Surrogate-model predictions

According to ML-predicted r2SCAN+rVV10, a FeNi3 (110)/Pd5B2 (100) junction has an interface separation energy of 3.55 J/m². According to ML-predicted r2SCAN+rVV10, a CoSi2 (111)/ZnCN2 (110) junction (remark: this method failed a lab check: work of separation) has an interface separation energy of 0.79 J/m². At the ML-predicted r2SCAN+rVV10 level, an Y2C3 (100)/Nb (110) junction shows an interface separation energy of 2.84 J/m². At the ML-predicted r2SCAN+rVV10 level, a Zr3AlN (021)/monoclinic BiVO4 (010) junction (remark: this method failed a lab check: work of separation) shows an interface separation energy of 3.24 J/m². At the ML-predicted r2SCAN+rVV10 level, a Nb4N5 (001)/CaO (100) junction (remark: this method failed a lab check: work of separation) shows an interface separation energy of 1.3 J/m². According to ML-predicted r2SCAN+rVV10, a Ru (10-10)/Zr5Al3C (10-10) junction has an interface separation energy of 4.71 J/m². At the ML-predicted r2SCAN+rVV10 level, Im-3m Cr(111) on P63/mmc NiAs(10-11) shows an interface separation energy of 4.04 J/m². At the ML-predicted r2SCAN+rVV10 level, a Nb3B2 (100)/NiAl (110) junction shows an interface separation energy of 4.07 J/m². At the ML-predicted r2SCAN+rVV10 level, P-62m TaN(10-11) on P2/c Lu2WO6(001) (remark: this method failed a lab check: work of separation) shows an interface separation energy of 2.46 J/m². According to ML-predicted r2SCAN+rVV10, a Ni3Se2 (10-11)/TaRu (111) junction has an interface separation energy of 2.93 J/m². At the ML-predicted r2SCAN+rVV10 level, a NbAu2 (10-11)/SnO2 (101) junction (remark: this method failed a lab check: work of separation) shows an interface separation energy of 2.56 J/m². At the ML-predicted r2SCAN+rVV10 level, a Ta5Si3 (211)/TaSb2 (001) junction shows an interface separation energy of 3.57 J/m². According to ML-predicted r2SCAN+rVV10, Ce(111) on TaN-ended Ta2N(11−21) (ε-Fe2N structure) (remark: this method has passed no lab check, and failed one on pairs that react) has a work of interfacial separation per unit area of 3.11 J/m². According to ML-predicted r2SCAN+rVV10, a TaSe3 (001)/PdGa (110) junction has an interface separation energy of 1.05 J/m². At the ML-predicted r2SCAN+rVV10 level, an Y2C (0001)/MnPt (110) junction shows an interface separation energy of 3.13 J/m². At the ML-predicted r2SCAN+rVV10 level, Os(0001) on YF3(111) (β-YF3 structure) (remark: this method failed a lab check: a work of adhesion's change between two substrates) shows a work of interfacial separation per unit area of 0.72 J/m².